Estimated by a model fitted to DFT

Q: What does ML-predicted r2SCAN+rVV10 give for a film of Cu₂MgSiS₄(010) [Pmn2₁] on NiBr₂(0001) [R3̄m]?
A: The W_sep is 0.27 J/m^2.

Task: estimate the ML-predicted r2SCAN+rVV10 result for Cmcm ScSi(001) on P41212 SiO2(001) (remark: this method failed a lab check: work of separation).
Answer: W_sep 1.93 J/m^2

Task: estimate the ML-predicted r2SCAN+rVV10 result for P63/mmc Hf(10-10) on R-3c RhF3(01-12) (remark: this method failed a lab check: work of separation).
Answer: W_sep 4.61 J/m^2

Q: What does ML-predicted r2SCAN+rVV10 give for a film of YbHg(111) [Pm3̄m] on W(110) [Im3̄m]?
A: The W_sep is 2.6 J/m^2.

Q: What does ML-predicted r2SCAN+rVV10 give for a film of Pd(110) [Fm3̄m] on YCo₅(101̄0) [P6/mmm]?
A: The W_sep is 3.98 J/m^2.

Task: estimate the ML-predicted r2SCAN+rVV10 result for Pnma Co2Si(100) on P21/m TaS3(10-1).
Answer: W_sep 2.04 J/m^2

Task: estimate the ML-predicted r2SCAN+rVV10 result for P63/mmc Hf2S(10-10) on I4/mmm In(101).
Answer: W_sep 1.91 J/m^2

Q: What does ML-predicted r2SCAN+rVV10 give for a film of ZrTe₅(010) [Cmcm] on HoN(100) [Fm3̄m] (remark: this method failed a lab check: work of separation)?
A: The W_sep is 0.41 J/m^2.

Task: estimate the ML-predicted r2SCAN+rVV10 result for a film of RuB₂(110) [Pmmn] on LaOCl(001) [P4/nmm] (remark: this method failed a lab check: work of separation).
Answer: W_sep 0.45 J/m^2

Q: What does ML-predicted r2SCAN+rVV10 give for a film of Y₅Ge₃(101̄0) [P6₃/mcm] on PtCoO₂(0001) [R3̄m]?
A: The W_sep is 5.37 J/m^2.

Task: estimate the ML-predicted r2SCAN+rVV10 result for a film of SmRh(110) [Pm3̄m] on AlGaN₂(100) [Pmc2₁] [wurtzite (11-20)] (remark: this method failed a lab check: work of separation).
Answer: W_sep 2.3 J/m^2

Q: What does ML-predicted r2SCAN+rVV10 give for a film of Ni₂Si(100) [Pnma] on HfH₂(101) [I4/mmm]?
A: The W_sep is 3.13 J/m^2.

Task: estimate the ML-predicted r2SCAN+rVV10 result for Ir(111) on NiSi(011) (MnP structure) (remark: this method has passed no lab check, and failed one on pairs that react).
Answer: W_sep 4.19 J/m^2

Task: estimate the ML-predicted r2SCAN+rVV10 result for a film of ZnSe(100) [F4̄3m] on SrZnF₄(001) [I4₁/a].
Answer: W_sep 0.79 J/m^2

Task: estimate the ML-predicted r2SCAN+rVV10 result for a film of Au(100) [Fm3̄m] on Th(100) [Fm3̄m].
Answer: W_sep 3.25 J/m^2

Task: estimate the ML-predicted r2SCAN+rVV10 result for Ni(001) on MoSi-ended Mo3Si(001) (A15 structure) (remark: this method has passed no lab check, and failed one on pairs that react).
Answer: W_sep 4.64 J/m^2

Task: estimate the ML-predicted r2SCAN+rVV10 result for a film of NiSi₂(110) [Fm3̄m] on W(110) [Im3̄m].
Answer: W_sep 4.45 J/m^2

Task: estimate the ML-predicted r2SCAN+rVV10 result for a film of ZrSi(001) [Cmcm] on SiS₂(100) [Ibam] (remark: this method failed a lab check: work of separation).
Answer: W_sep 0.94 J/m^2

Q: What does ML-predicted r2SCAN+rVV10 give for I41/amd Sn(100) on Fm-3m YSe(100)?
A: The W_sep is 1.33 J/m^2.

Task: estimate the ML-predicted r2SCAN+rVV10 result for a film of Cu(110) [Fm3̄m] on HoS(100) [Fm3̄m].
Answer: W_sep 1.76 J/m^2

Q: What does ML-predicted r2SCAN+rVV10 give for a film of BAs(111)A [F4̄3m] on ZnFe₂O₄(111) [Fd3̄m]?
A: The W_sep is 1.63 J/m^2.

Task: estimate the ML-predicted r2SCAN+rVV10 result for P4/nmm ZrSiSe(001) on Pm-3m ThTe(110).
Answer: W_sep 1.06 J/m^2

Task: estimate the ML-predicted r2SCAN+rVV10 result for a film of CaMg₂N₂(0001) [P3̄m1] on B₆P(0001) [R3̄m].
Answer: W_sep 1.95 J/m^2

Task: estimate the ML-predicted r2SCAN+rVV10 result for P4/mbm Hf3Si2(110) on Im-3m Nb(110).
Answer: W_sep 4.18 J/m^2

Q: What does ML-predicted r2SCAN+rVV10 give for I4/mmm Pt2Si(101) on Fm-3m Ag(110)?
A: The W_sep is 2.14 J/m^2.

Task: estimate the ML-predicted r2SCAN+rVV10 result for a film of Pb(100) [Fm3̄m] on TiW(100) [Fd3̄m] [bcc (100)].
Answer: W_sep 2.26 J/m^2

Task: estimate the ML-predicted r2SCAN+rVV10 result for Fd-3m SrPd2(111) on R-3c Ga2O3(01-12) (remark: this method failed a lab check: work of separation).
Answer: W_sep 1.56 J/m^2

Q: What does ML-predicted r2SCAN+rVV10 give for a film of RbTmS₂(101̄1) [R3̄m] on AlGaN₂(110) [Pmc2₁] [wurtzite (10-10)]?
A: The W_sep is 0.87 J/m^2.

Q: What does ML-predicted r2SCAN+rVV10 give for a film of NdSe(100) [Fm3̄m] on AuSn(101̄1) [P6₃/mmc]?
A: The W_sep is 1.5 J/m^2.

Q: What does ML-predicted r2SCAN+rVV10 give for a film of FeP₂(101) [Pnnm] on SrTiO₃(100) [Pm3̄m]?
A: The W_sep is 1.8 J/m^2.

Q: What does ML-predicted r2SCAN+rVV10 give for P63/mmc Ti(10-10) on I4/m Ti5Te4(100)?
A: The W_sep is 1.94 J/m^2.

Q: What does ML-predicted r2SCAN+rVV10 give for Pm-3m YMg(110) on P-421c Pd4S(100)?
A: The W_sep is 4.07 J/m^2.